Al$_{0.875}$Ga$_{0.125}$As$_{0.0625}$P$_{0.9375}$/GaAs heterojunction, pseudomorphic on GaP(001); ML-HSE06 + SOC; predicted energy gap of the first layer: 2.1 eV
In0.25Ga0.75Sb/In0.6875Ga0.3125As on InAs(001); ML-HSE06 + SOC; predicted energy gap of the first layer: 0.41 eV
Si$_{0.3125}$Ge$_{0.65625}$Sn$_{0.03125}$/Si$_{0.71875}$Ge$_{0.25}$Sn$_{0.03125}$ heterojunction, pseudomorphic on Si$_{0.75}$Ge$_{0.25}$(110); ML-HSE06 + SOC; predicted energy gap of the first layer: 0.6 eV
In$_{0.25}$Ga$_{0.75}$As$_{0.125}$P$_{0.875}$/GaP heterojunction, pseudomorphic on AlAs$_{0.9375}$Sb$_{0.0625}$(001); ML-HSE06 + SOC; predicted energy gap of the first layer: 1.7 eV
Si0.8125Se0.1875/Ge on GaAs0.8125Sb0.1875(001); ML-HSE06 + SOC; predicted energy gap of the first layer: 0.8 eV
ZnSe$_{1-x}$Te$_{x}$ (x = 0.3125)/Zn$_{x}$Cd$_{1-x}$Se (x = 0.25) heterojunction, pseudomorphic on InP(001); ML-HSE06 + SOC; predicted energy gap of the first layer: 1.8 eV
In0.375Al0.625Sb/In0.4375Al0.5625As0.8125Sb0.1875 on In0.625Ga0.375Sb(001); ML-HSE06 + SOC; predicted energy gap of the first layer: 1.1 eV
In0.5625Al0.4375Sb/InSb on InSb(110); ML-HSE06 + SOC; predicted energy gap of the first layer: 0.47 eV
AlAs$_{1-x}$Sb$_{x}$ (x = 0.125)/ZnS$_{1-x}$Se$_{x}$ (x = 0.5625) heterojunction, pseudomorphic on GaAs(001); ML-HSE06 + SOC; predicted energy gap of the first layer: 1.6 eV
InAs$_{1-x}$P$_{x}$ (x = 0.875)/In$_{0.625}$Ga$_{0.375}$As$_{0.4375}$Sb$_{0.5625}$ heterojunction, pseudomorphic on InAs(001); ML-HSE06 + SOC; predicted energy gap of the first layer: 0.9 eV
GaSb/AlAs$_{1-x}$Sb$_{x}$ (x = 0.8125) heterojunction, pseudomorphic on InAs$_{0.8125}$Sb$_{0.1875}$(001); ML-HSE06 + SOC; predicted energy gap of the first layer: 0.47 eV
Ge$_{1-x}$Sn$_{x}$ (x = 0.0625)/Si$_{1-x}$Ge$_{x}$ (x = 0.40625) heterojunction, pseudomorphic on Ge$_{0.90625}$Sn$_{0.09375}$(001); ML-HSE06 + SOC; predicted energy gap of the first layer: 0.40 eV